Machine-learning estimates (not simulated directly).

NbLaCa2O6 (R3, no. 146) | ML-DFT-r2SCAN | mean electron effective mass: 4.7 electron masses